# Approximate values from a learned model for real and hypothetical materials (not calculations)

We ran ML-r2SCAN+rVV10 on Sr3KBr7 (Cmcm) and found that its hole mass is 3.1 m_e.
We ran ML-r2SCAN on the (010) surface of CdCN2 (Pmc21) and found that its ionization potential is 5.3 eV.
We ran ML-r2SCAN on the (001) surface of ZnTi4N (Amm2) and found that its surface energy is 2.1 J/m2.
When amorphous Nb60Ti29B11 is calculated with ML-r2SCAN (remark: a learned potential made the glass), the formation energy is 0.1 eV/atom.
We ran ML-r2SCAN+rVV10 on CoPt (101) grown on Rb3AuO (110) (remark: this method failed a lab check) and found that its work of separation is 0.7 J/m².
When InAs0.1875P0.8125/CdSe on InP(001) is calculated with ML-HSE06+SOC (remark: this method failed a lab check), the electron barrier from the first layer into the second is -0.2 eV.
When a K_Ba center in Ba5SrO6 (C2/m) is calculated with ML-HSE06 (remark: further charges may be stable), the transition level above valence band (0/-1) is 0.2 eV.
We ran ML-HSE06 on a Pm_Cd center in Zn4CdO5 (I-4m2) (remark: further charges may be stable; 4f levels left out) and found that its transition level above valence band (+1/0) is 1.8 eV.